Output of a DFT surrogate for materials that may not exist (not simulated directly):

With ML-DFT-r2SCAN, we obtain for tin nickel zirconium sulfide (Sn2Ni2ZrS5) (space group C2/m) a largest phonon band gap of 8 cm-1.